Surrogate-model predictions

When a strontium substitutional on gallium complexed with a fluorine substitutional on oxygen in beta-gallium sesquioxide (C2/m, #12) is calculated with surrogate hybrid DFT (HSE06) (remark: shallow levels aren't counted), the transition level above valence band (+1/0) is 0.57 eV.
When interstitial sodium complexed with interstitial chlorine in α-aluminum(III) oxide (R-3c, #167) is calculated with estimated hybrid DFT (HSE06) (remark: shallow levels aren't counted), the transition level above valence band (+3/+2) is 0.07 eV.